Neural-network predictions for materials that may not exist

| formula | theory | remark | hole barrier [eV] |
|---|---|---|---|
| Rb₂S₃(010) [Cmc2₁] covered by La(0001) [P6₃/mmc], fit 4 | ML-r2SCAN+rVV10 with HSE06 band edges | this method failed a lab check | 1.90 |
| Mg₃Nb₆O₁₁(0001) [P-3m1] covered by Au(111) [Fm-3m] | ML-r2SCAN+rVV10 with HSE06 band edges | this method failed a lab check | 0.42 |
| Ca₂V₂O₇(001) [P-1] covered by ThN(111) [Fm-3m] | ML-r2SCAN+rVV10 with HSE06 band edges | this method failed a lab check | 3.85 |
| Tb₂O₂Te(103) [I4/mmm] covered by Ti₂AlN(0001) [P6₃/mmc] | ML-r2SCAN+rVV10 with HSE06 band edges | this method failed a lab check; 4f levels left out | 1.72 |
| MgAl₂O₄(100) [Fd-3m] covered by PdTe(10-10) [P6₃/mmc], fit 2 | ML-r2SCAN+rVV10 with HSE06 band edges | this method failed a lab check | 4.08 |
| TiS₂(0001) [P-3m1] covered by TiAl(110) [P4/mmm] | ML-r2SCAN+rVV10 with HSE06 band edges | this method failed a lab check | 0.39 |
| P-6m2 TaN(10-10) on Fdd2 Ba3P4(110) | ML-r2SCAN+rVV10 with HSE06 band edges | this method failed a lab check | 0.39 |
| LaAlO₃(110) [Pm-3m] covered by WN(0001) [P-6m2] | ML-r2SCAN+rVV10 with HSE06 band edges | this method failed a lab check | 3.90 |